# Approximate values from a learned model (not first-principles results)

formula  theory  remark  Young's modulus [GPa]
Al₀.₈Si₀.₁₃B₀.₀₇OxNy glass (N/(N+O) = 0.13)  ML-r2SCAN+rVV10  a learned potential made the glass  153
Bi₀.₅₆Nb₀.₃₆Te₀.₀₈O₁.₉ glass  ML-r2SCAN+rVV10  a learned potential made the glass  54
Ti₀.₇₂Si₀.₂La₀.₀₈O₁.₉₆ glass  ML-r2SCAN+rVV10  a learned potential made the glass  103
In₀.₇₁Hf₀.₂₂B₀.₀₇O₁.₆₁ glass  ML-r2SCAN+rVV10  a learned potential made the glass  111
amorphous Al66Cr34 oxynitride with 22% N  ML-r2SCAN+rVV10  a learned potential made the glass  152
As₁₂Ta₂₀Te₆₈ glass  ML-r2SCAN+rVV10  a learned potential made the glass  25.2
In₀.₃₈Ga₀.₂₉Sn₀.₂₇Si₀.₀₆O₁.₆₆₅ glass  ML-r2SCAN+rVV10  a learned potential made the glass  113
In₀.₅₁Hf₀.₃₃Si₀.₁Ge₀.₀₆O₁.₇₄₅ glass  ML-r2SCAN+rVV10  a learned potential made the glass  111
Al₀.₇Y₀.₃O₁.₅ glass  ML-r2SCAN+rVV10  a learned potential made the glass  130
Ta₀.₅Si₀.₄₄Nb₀.₀₆O₂.₂₈ glass  ML-r2SCAN+rVV10  a learned potential made the glass  74
Se₅₉Te₄₁ glass  ML-r2SCAN+rVV10  a learned potential made the glass  15.8
Si₀.₄₁Nb₀.₃₄Pb₀.₂₅O₁.₉₂ glass  ML-r2SCAN+rVV10  a learned potential made the glass  49.5
amorphous Zr57Hf15Si20Te8  ML-r2SCAN  a learned potential made the glass; the modulus is about 15% above a fully relaxed glass's  104
Ge₈₃N₈Ti₉ glass (2.769 g/cm3)  ML-r2SCAN+rVV10  a learned potential made the glass  126
Ge₃₃P₇S₆₀ glass  ML-r2SCAN+rVV10  a learned potential made the glass  19.5
amorphous C45B55 at 2.018 g/cm³  ML-r2SCAN+rVV10  a learned potential made the glass  224
amorphous Hf79Si11B10 oxide  ML-r2SCAN+rVV10  a learned potential made the glass  131
Te₀.₆Al₀.₄ glass  ML-r2SCAN+rVV10  a learned potential made the glass  29.9
Sb₆Se₇₀Te₂₄ glass  ML-r2SCAN+rVV10  a learned potential made the glass  15.1
Al₀.₇₃Si₀.₁₉B₀.₀₈O₁.₅₉₅ glass  ML-r2SCAN+rVV10  a learned potential made the glass  126
Al₅₃Se₁₁Te₃₆ glass  ML-r2SCAN+rVV10  a learned potential made the glass  42.4
Ge₄₈S₄₁Si₁₁ glass  ML-r2SCAN+rVV10  a learned potential made the glass  42.2
amorphous Sn71W29 oxide  ML-r2SCAN+rVV10  a learned potential made the glass  92
non-crystalline B₂₆Fe₆₁Si₁₃  ML-r2SCAN  a learned potential made the glass; the modulus is about 15% above a fully relaxed glass's  198